Learned estimates of DFT results (not calculations).

an ML model of a dielectric-dependent hybrid with spin–orbit coupling predicts that the β-(AlxGa1−x)2O3 (x = 0.25)/β-AlInxGa1−xO3 (x = 0.5) interface, (−201) orientation, at the in-plane lattice constant of β-Al0.5In0.5GaO3 (remark: this method failed a lab check) has an electron barrier from the first layer into the second of 0.1 eV.
an ML model of a dielectric-dependent hybrid with spin–orbit coupling predicts that the KTaO3/BaxSr1−xTiO3 (x = 0.5) interface, (001) orientation, at the in-plane lattice constant of Ba0.5Sr0.5TiO3 (remark: this method failed a lab check) has an electron barrier from the first layer into the second of -0.1 eV.
an ML model of a dielectric-dependent hybrid with spin–orbit coupling predicts that the PbZrxTi1−xO3 (x = 0.75)/SrZrxTi1−xO3 (x = 0.75) interface, (001) orientation, at the in-plane lattice constant of BaZr0.25Ti0.75O3 (remark: this method failed a lab check) has an electron barrier from the first layer into the second of 0.4 eV.
an ML model of a dielectric-dependent hybrid with spin–orbit coupling predicts that the β-Ga2O3/β-AlInxGa1−xO3 (x = 0.25) interface, (010) orientation, at the in-plane lattice constant of β-Al0.25Ga1.75O3 (remark: this method failed a lab check) has an electron barrier from the first layer into the second of 0.6 eV.
an ML model of a dielectric-dependent hybrid with spin–orbit coupling predicts that the β-Al1.25In0.5Ga0.25O3/β-(AlxGa1−x)2O3 (x = 0.625) interface, (−201) orientation, at the in-plane lattice constant of β-Al0.5Ga1.5O3 (remark: this method failed a lab check) has an electron barrier from the first layer into the second of 0.5 eV.
an ML model of a dielectric-dependent hybrid with spin–orbit coupling predicts that the BiAlxSc1−xO3 (x = 0.75)/LaAlO3 interface, (001) orientation, at the in-plane lattice constant of LaGaO3 (remark: this method failed a lab check) has an electron barrier from the first layer into the second of 1.6 eV.
an ML model of a dielectric-dependent hybrid with spin–orbit coupling gives the KTaxNb1−xO3 (x = 0.5)/SrxPb1−xTiO3 (x = 0.5) interface, (001) orientation, at the in-plane lattice constant of La0.5Bi0.5GaO3 (remark: this method failed a lab check) an electron barrier from the first layer into the second of 0.4 eV.
an ML model of a dielectric-dependent hybrid with spin–orbit coupling gives the NaSbO3/PbSnxTi1−xO3 (x = 0.5) interface, (001) orientation, at the in-plane lattice constant of KTaO3 (remark: this method failed a lab check) an electron barrier from the first layer into the second of 1.8 eV.